Estimated by a model fitted to DFT

β-Ga₂O₃ (No. 12), (B_{Ga} + Si_{O}) complex by surrogate HSE06 (remark: shallow levels aren't counted) -> charge-state transition level (0/2+) referenced to the VBM 2.7 eV
4H-SiC (P63mc), Si on C's site next to interstitial Cl by ML-HSE06 (remark: shallow levels aren't counted) -> charge-state transition level (2+/3+) referenced to the VBM 0.35 eV
2H-WSe₂, (Al_{W} + Nb_{W}) complex by surrogate HSE06 -> binding energy Eb (energy released on pairing) for neutral defects 0.26 eV
InGaZnO₄ (No. 10), (Al_{Zn} + Mn_{Zn}) complex, chemically ordered alloy by ML-HSE06 (remark: shallow levels aren't counted) -> charge-state transition level (2+/3+) under the CBM 2.86 eV
hafnon (HfSiO₄), (C_{O} + K_{Si}) complex by ML-predicted HSE06 (remark: shallow levels aren't counted) -> charge-state transition level (3+/5+) referenced to the VBM 1.94 eV
bulk 2H-MoS₂ (No. 194), Taᵢ diffusion, 5+ charge state by estimated r2SCAN -> migration barrier 1.55 eV
monoclinic ZrO2 (P21/c), Cl on O's site next to Sb on Zr's site by surrogate HSE06 -> binding energy Eb (energy released on pairing) for Cl_{O} (q = 0) + Sb_{Zr} (q = -1) → (Cl_{O}-Sb_{Zr}) (q = -1) 0.53 eV
zincblende AlAs (No. 216), Laᵢ diffusion, 3+ charge state by surrogate r2SCAN -> migration barrier 1.47 eV